Q: What does ML-r²SCAN give for Ni2Sn3PtRh4 (No. 2)?
A: The ρ_0 × λ is 17 ×10⁻¹⁶ Ω m².

Task: estimate the ML-r²SCAN result for Fe2Ru5B4 (Pbam).
Answer: ρ_0 × λ 20 ×10⁻¹⁶ Ω m²